Q: What does ML-r²SCAN+rVV10 give for the Td-WTe₂/single-layer Sb₂Te₃ junction?
A: The work of adhesion W_adh for rigid separation is 0.26 J/m^2.

Q: What does ML-r²SCAN+rVV10 give for the Ti(0001)/single-layer PdS₂ junction?
A: The work of adhesion W_adh for rigid separation is 6.92 J/m^2.

Task: estimate the ML-r²SCAN+rVV10 result for the TiN(100)/single-layer ZrSe₂ junction.
Answer: work of adhesion W_adh for rigid separation 1.00 J/m^2

Q: What does ML-r²SCAN+rVV10 give for the Re(101̄0)/single-layer SnO junction?
A: The work of adhesion W_adh for rigid separation is 1.93 J/m^2.

Task: estimate the ML-r²SCAN+rVV10 result for the Os(0001)/single-layer WSi₂N₄ junction.
Answer: work of adhesion W_adh for rigid separation 0.45 J/m^2

Task: estimate the ML-r²SCAN+rVV10 result for monolayer ZrNCl on ZrC(100).
Answer: work of adhesion W_adh for rigid separation 0.52 J/m^2

Q: What does ML-r²SCAN+rVV10 give for the Au(111)/single-layer WSSe (Se side down) junction?
A: The work of adhesion W_adh for rigid separation is 0.60 J/m^2.

Task: estimate the ML-r²SCAN+rVV10 result for monolayer MoSSe (S side down) on Cd(0001).
Answer: work of adhesion W_adh for rigid separation 0.51 J/m^2

Q: What does ML-r²SCAN+rVV10 give for the 1T-TaS₂/single-layer WSe₂ junction?
A: The work of adhesion W_adh for rigid separation is 0.33 J/m^2.

Task: estimate the ML-r²SCAN+rVV10 result for monolayer BiOBr on Ta2Se.
Answer: work of adhesion W_adh for rigid separation 0.27 J/m^2

Task: estimate the ML-r²SCAN+rVV10 result for monolayer ZrSe2 on Os(0001).
Answer: work of adhesion W_adh for rigid separation 1.47 J/m^2

Task: estimate the ML-r²SCAN+rVV10 result for monolayer MoSSe (S side down) on Tl(10-10).
Answer: work of adhesion W_adh for rigid separation 0.47 J/m^2

Task: estimate the ML-r²SCAN+rVV10 result for the Al(111)/single-layer PtSe₂ junction.
Answer: work of adhesion W_adh for rigid separation 0.68 J/m^2

Task: estimate the ML-r²SCAN+rVV10 result for the NbC(100)/single-layer ZrNCl junction.
Answer: work of adhesion W_adh for rigid separation 0.64 J/m^2

Q: What does ML-r²SCAN+rVV10 give for the Pb(111)/single-layer ZrNCl junction?
A: The work of adhesion W_adh for rigid separation is 0.33 J/m^2.

Task: estimate the ML-r²SCAN+rVV10 result for the Y(101̄0)/single-layer MoS₂ junction.
Answer: work of adhesion W_adh for rigid separation 2.28 J/m^2

Task: estimate the ML-r²SCAN+rVV10 result for the Ru(112̄0)/single-layer HfSe₂ junction.
Answer: work of adhesion W_adh for rigid separation 2.11 J/m^2

Task: estimate the ML-r²SCAN+rVV10 result for the Ta(111)/single-layer WS₂ junction.
Answer: work of adhesion W_adh for rigid separation 1.60 J/m^2

Q: What does ML-r²SCAN+rVV10 give for monolayer PtSe2 on Nb2CS2?
A: The work of adhesion W_adh for rigid separation is 0.31 J/m^2.

Task: estimate the ML-r²SCAN+rVV10 result for the Ti₂CCl₂/single-layer BiOI junction.
Answer: work of adhesion W_adh for rigid separation 0.23 J/m^2

Task: estimate the ML-r²SCAN+rVV10 result for the Zn(101̄0)/single-layer SnS junction.
Answer: work of adhesion W_adh for rigid separation 0.52 J/m^2

Task: estimate the ML-r²SCAN+rVV10 result for monolayer PbI2 on Pb(100).
Answer: work of adhesion W_adh for rigid separation 0.22 J/m^2

Q: What does ML-r²SCAN+rVV10 give for the Co(0001)/single-layer SnSe₂ junction?
A: The work of adhesion W_adh for rigid separation is 3.30 J/m^2.

Q: What does ML-r²SCAN+rVV10 give for the Ni(100)/single-layer ZrS₃ junction?
A: The work of adhesion W_adh for rigid separation is 3.82 J/m^2.